Surrogate-model predictions

Calculations on face-centered cubic Al(111) deposited on cubic LaRh2(110) with ML-r²SCAN+rVV10 yield a work of separation of 3.54 J/m².

Calculations on Ca(001)/PdCoO2(01−12) (delafossite type) with ML-r²SCAN+rVV10 (remark: this method has passed no lab check, and failed one on pairs that react) yield a work of separation of 2.54 J/m².

Calculations on P4/mmm NbIr(101) on Pnma ScAlO3(100) with ML-r²SCAN+rVV10 (remark: this method failed a lab check: work of separation) yield a work of separation of 2.31 J/m².

With ML-r²SCAN+rVV10, we obtain for monoclinic TaTe2(20-1) deposited on orthorhombic ScSi(010) a work of separation of 1.18 J/m².

Calculations on face-centered cubic Ac(111) deposited on cubic Ar(111) with ML-r²SCAN+rVV10 (remark: this method failed a lab check: work of separation) yield a work of separation of 0.09 J/m².

With ML-r²SCAN+rVV10, we obtain for cubic ZrN(100) deposited on t-HfO2(001) (remark: this method failed a lab check: work of separation) a work of separation of 2.01 J/m².

Calculations on F-43m CuI(110) on R-3 ZnTiO3(10-14) with ML-r²SCAN+rVV10 yield a work of separation of 0.42 J/m².

Calculations on monoclinic Ga4GeO8(001) deposited on rhombohedral SrNiF6(11-20) with ML-r²SCAN+rVV10 yield a work of separation of 0.87 J/m².

With ML-r²SCAN+rVV10, we obtain for tetragonal Sn(100) deposited on cubic C(110) (remark: this method failed a lab check: work of separation) a work of separation of 2.43 J/m².

With ML-r²SCAN+rVV10, we obtain for orthorhombic TiSi(001) deposited on rhombohedral LiNbO3(11-20) (remark: this method failed a lab check: work of separation) a work of separation of 1.4 J/m².

Calculations on cubic MgPd(110) deposited on cubic ZnS(110) with ML-r²SCAN+rVV10 (remark: this method failed a lab check: work of separation) yield a work of separation of 1.15 J/m².

With ML-r²SCAN+rVV10, we obtain for CrSi2-type TaGe2(10-10) deposited on tetragonal Mo5Si3(110) a work of separation of 3.54 J/m².